The numbers that follow are not calculations or measurements: all are machine-learned estimates of what the specified method would give. Some random noise has been added.

System: the La(111)-on-CrB-structured VB(101) interface carrying O at 1.62 monolayer coverage (remark: not checked against measurements); functional: ML-estimated r²SCAN; relaxed work of adhesion: 0.8 J m⁻².
Our ML-estimated HSE estimate of the binding energy (positive if they attract) (between neutral defects) for the ($\mathrm{O_{Si}}$ + $\mathrm{Na_{Si}}$) complex in zinc-blende Si$_{0.5}$Ge$_{0.5}$ (F$\bar{4}$3m, chemically ordered alloy) is 2.3 eV.
For reference, the ML-estimated HSE binding energy Eb (neutral defects, energy cost of separating the pair) for the Cu_i-N_P complex in indium monophosphide is 0.7 eV.
What does ML-estimated HSE give for the complex binding energy for neutral pair from neutral constituents (positive if bound) of As on Si's site next to La on Si's site in zinc-blende SiGe (F-43m, an ordered alloy)? 1.5 eV.
We consider a defect pair of substitutional Be and an interstitial B atom in silicon, for which the ML-estimated HSE binding energy E_b (energy cost of separating the pair) for neutral defects is 3.7 eV.
With ML-estimated HSE, the Eb for neutral defects (positive if bound) for a complex of a vacancy on the Hf sublattice and Nb on the Hf site in hafnon (hafnium silicate) is 5.6 eV.
The table lists the ML-estimated HSE Eb (isolated defects minus complex) for neutral defects for a defect pair of lanthanum on a lattice site and interstitial lithium (La_Si–Li_i) in diamond cubic Si (Fd-3m) as 1.8 eV.
The ML-estimated HSE result for the Eb (positive = bound) for neutral pair from neutral constituents of the (Co_{Si}–Ru_{i}) defect complex in zincblende Si0.5Ge0.5 (alloy in an ordered configuration) is about 1.5 eV.
Based on ML-estimated HSE, the pair binding energy (positive means attraction) for neutral pair from neutral constituents for a carbon–phosphorus defect pair (C_i–P_Hf) in HfO2 (hafnium dioxide) (No. 29) is estimated at 5.2 eV.
For an interstitial Al atom at the interface of Si(111) with an overlayer of Rh (remark: an idealized interface), the ML-estimated r²SCAN minimum segregation energy (interface minus semiconductor interior, at the most favourable site) is -3.0 eV.
For the segregation energy (dopant energy at the best interface site minus that inside the semiconductor) of the As-on-Si substitution at the boundary between SiGe(001) and a film of a-Dy₀.₉Si₀.₁O₁.₅₅ (remark: an idealized interface; a learned potential made the glass), ML-estimated r²SCAN yields -0.8 eV.
[ML-estimated HSE] The binding energy (positive if they attract) (between neutral defects) for the Ge_{Y}–Si_{O} complex in cubic yttria is 4.57 eV.
Q: What is the ML-estimated HSE binding energy (positive if they attract) (between neutral defects) for C<sub>i</sub>–N<sub>O</sub> in hexagonal La<sub>2</sub>O<sub>3</sub>? A: 3.1 eV.
According to ML-estimated r²SCAN, the interfacial segregation energy (energy at the preferred interface site, taking the semiconductor interior as zero) for Bi on a host lattice site at the a-Nb₀.₉Ti₀.₁O₂.₄₅/SiGe(001) interface (remark: an idealized interface; a learned potential made the glass) equals -1.4 eV.
The binding energy (positive if they attract) (between neutral defects) obtained with ML-estimated HSE for the nitrogen-nitrogen pair (N_{i}–N_{Ge}) in zinc-blende Si0.5Ge0.5 (No. 216, ordered alloy phase) is 2.6 eV.
For Sc on Zn's site next to interstitial Sc in wurtzite ZnO (P63mc), we find the ML-estimated HSE E_b for neutral pair from neutral constituents (positive if bound) to be 0.3 eV.
What does ML-estimated r²SCAN give for the dopant segregation energy (best interface site relative to the semiconductor interior, negative if the interface is preferred) of the Si-on-Ge substitution sitting between the ErAs film and the Ge(110) surface (remark: an idealized interface)? about -0.06 eV.
